Surrogate-model predictions

fluorite-type CaF₂, Sᵢ diffusion, 2- charge state by surrogate DFT (r2SCAN) → migration barrier 0.87 eV
zinc-blende GaSb, Reᵢ diffusion, 1+ charge state by estimated hybrid DFT (HSE06) → migration barrier 1.18 eV